These calculated values have been blurred a little, so none is exact

tetragonal ZrSiO4 [No. 141], P-N pair (P_Si–N_O) | approximate HSE06 (remark: N_O–P_Si(+6) may not be converged; N_O(+5) can rearrange into a lower defect; N_O(+5) may not be converged; the host may rearrange around N_O(+5)) | complex binding energy (isolated defects minus complex) for N_O••••• + P_Si• → (N_O-P_Si)•••••• -2.31 eV
HfSiO4 [I41/amd], N on O's site next to P on Si's site | approximate HSE06 (remark: N_O–P_Si(+5) may not be converged) | complex binding energy (isolated defects minus complex) for N_O•••• + P_Si• → (N_O-P_Si)••••• -0.52 eV
4H-SiC, O-C pair (O_i–C_i) | approximate HSE06 | (−/2−) level relative to the valence band maximum 2.96 eV
beta-Ga2O3, Ti-F pair (Ti_Ga–F_O) | approximate HSE06 | complex binding energy (isolated defects minus complex) for neutral defects 0.28 eV
cubic diamond (C), substitutional S atom | approximate HSE06 | (0/−) level relative to the valence band maximum 5.31 eV
alpha-quartz SiO2 [P3221], C on Si's site next to Mg on Si's site | approximate HSE06 (remark: C_Si–Mg_Si can rearrange into a lower defect; the host may rearrange around Mg_Si(0)) | complex binding energy (isolated defects minus complex) for neutral defects 1.9 eV
2H-MoS2, Re on the Mo site | approximate HSE06 (remark: the donor level of Re_Mo is probably too deep) | (+/0) level's depth below the conduction band minimum 0.06 eV
β-Si3N4, Si-on-N antisite defect | approximate HSE06 | (+/−) level relative to the valence band maximum 3.19 eV
diamond cubic Si [No. 227], C-Ga pair (C_i–Ga_Si) | approximate HSE06 | (0/−) level relative to the valence band maximum 0.96 eV
bixbyite Sc2O3, Mo_i migration, doubly positive, unpaired electrons: 2 | approximate HSE06 | migration barrier for 3D diffusion 2.77 eV
orthorhombic HfO2 [No. 29], vacancy-vacancy pair (V_O–V_O) | approximate HSE06 | complex binding energy (isolated defects minus complex) for V_O× + V_O• → (V_O-V_O)• -0.37 eV
wurtzite GaN, In-C pair (In_Ga–C_Ga) | approximate HSE06 | complex binding energy (isolated defects minus complex) for Fermi energy at mid-gap -0.45 eV
monoclinic ZrO2, W_i migration, doubly positive | approximate r²SCAN | migration barrier Em in the [1 0 1] direction 2.95 eV
sinoite (Si2N2O), O-O pair (O_N–O_N) | approximate HSE06 (remark: the host may rearrange around O_N–O_N(0); the host may rearrange around O_N–O_N(-1)) | (0/−) level relative to the valence band maximum 5.31 eV
alpha-Al2O3, Zr-C pair (Zr_Al–C_O) | approximate HSE06 (remark: C_O–Zr_Al(+4) may not be converged; the host may rearrange around C_O–Zr_Al(+4)) | complex binding energy (isolated defects minus complex) for C_O••• + Zr_Al• → (C_O-Zr_Al)•••• -1.86 eV
hexagonal La2O3 [No. 164], Y-Hf pair (Y_La–Hf_La) | approximate HSE06 (remark: a level of Hf_La(0) may be missing) | complex binding energy (isolated defects minus complex) for Hf_La× + Y_La× → (Hf_La-Y_La)× -0.19 eV